# Predictions of a model fitted to DFT for real and hypothetical materials (not simulated directly)

Compound	Functional	Remark	Electron barrier from the first layer into the second [eV]
KNbO3/PbZrO3 interface (substrate: SrZr0.5Hf0.5O3(001))	an ML model of a dielectric-dependent hybrid + spin-orbit coupling	this method failed a lab check	1.3